Estimates for ideal, clean interfaces

With estimated r²SCAN+rVV10, we obtain for PdCu₃(100) (Pm3̄m) grown on ZrO₂(111) (Fm3̄m) (remark: this method failed a lab check: work of separation) an ideal work of separation of 1.13 J/m^2.
With estimated r²SCAN+rVV10, we obtain for P6/mmm HfB2(10-11) on Fm-3m HoAs(100) an ideal work of separation of 1.76 J/m^2.
Calculations on ScGe(111) (Cmcm) grown on FePt(001) (P4/mmm) with estimated r²SCAN+rVV10 yield an ideal work of separation of 3.86 J/m^2.
With estimated r²SCAN+rVV10, we obtain for PtSn₂(111) (Fm3̄m) grown on NbP(001) (I4₁md) an ideal work of separation of 2.71 J/m^2.
With estimated r²SCAN+rVV10, we obtain for Mo₂N(100) (I4₁/amd) grown on Ag(111) (Fm3̄m) an ideal work of separation of 2.23 J/m^2.
With estimated r²SCAN+rVV10, we obtain for Fm-3m CsH(100) on Fm-3m Li3Sb(110) an ideal work of separation of 0.52 J/m^2.
With estimated r²SCAN+rVV10, we obtain for NdB₆(111) (Pm3̄m) grown on WSe₂(0001) (P6₃/mmc) (remark: this method failed a lab check: work of separation) an ideal work of separation of 0.46 J/m^2.
Calculations on SrHg(100) (Pm3̄m) grown on WC(101̄0) (P6̄m2) with estimated r²SCAN+rVV10 yield an ideal work of separation of 2.64 J/m^2.
Calculations on Ca₂Ge(100) (Pnma) grown on YPO₄(110) (I4₁/amd) with estimated r²SCAN+rVV10 yield an ideal work of separation of 0.72 J/m^2.
Calculations on a Ca(001)/YB-terminated YB₂(112̄1) stack with estimated r²SCAN+rVV10 (remark: this method has passed no lab check, and failed one on pairs that react) yield an ideal work of separation of 1.77 J/m^2.
Calculations on NdMg₂(111) (Fd3̄m) grown on ZrB₂(0001) (P6/mmm) with estimated r²SCAN+rVV10 yield an ideal work of separation of 3.98 J/m^2.
With estimated r²SCAN+rVV10, we obtain for SrGa₂Te₄(010) (Cccm) grown on GaSe(0001) (P6̄m2) an ideal work of separation of 0.29 J/m^2.
Calculations on ZnP₂(001) (P4₃2₁2) grown on InF₃(101̄4) (R3̄c) with estimated r²SCAN+rVV10 yield an ideal work of separation of 1.04 J/m^2.
Calculations on P63/mmc Er(0001) on Pnnm RuSb2(010) with estimated r²SCAN+rVV10 (remark: this method failed a lab check: work of separation) yield an ideal work of separation of 2.83 J/m^2.
Calculations on TiAl₃(112) (I4/mmm) grown on Hf(101̄0) (P6₃/mmc) with estimated r²SCAN+rVV10 yield an ideal work of separation of 3.48 J/m^2.
With estimated r²SCAN+rVV10, we obtain for KCl(100) (Fm3̄m) grown on Ca₂PI(101̄4) (R3̄m) an ideal work of separation of 0.57 J/m^2.